Within ML-r²SCAN, CaTi2VPbN2 (space group #12) is found to have an interband ε2 (1 eV) of 26.6. Cu3AgBe2 (space group Imm2) was studied in ML-r²SCAN, where its interband ε2 (1 eV) equals 29.5. Ti4Rh2In5 (space group #10) was studied in ML-r²SCAN, where its interband ε2 (1 eV) equals 43.4. Within ML-r²SCAN, Hf2ZrRh3 (space group #123) is found to have an interband ε2 (1 eV) of 30.7.